Neural-network predictions for known or invented materials (not simulated directly).

With an ML model of a learned potential, we obtain for amorphous silicon lanthanum titanium oxynitride (La/(Si+La+Ti) = 0.2, Ti/(Si+La+Ti) = 0.07, N/(N+O) = 0.06) a density ρ of 3.2 g/cm^3.
Calculations on bromine in molybdenum at 550 K with ML-DFT (r2SCAN) yield a grain boundary segregation free energy of -1.8 eV.
Calculations on a N substitutional on Ge in tetragonal Bi2Cs3Ge3Sc (space group I4mm, #107) (optimal growth conditions for forming the defect) with ML-r²SCAN with HSE06 band edges (remark: further charges may be stable) yield a formation energy with the Fermi level at midgap of 2.4 eV.
With ML-r²SCAN+rVV10, we obtain for orthorhombic Sb2Sr2Zn (space group Ibam, #72) an estimated band gap of 0.5 eV.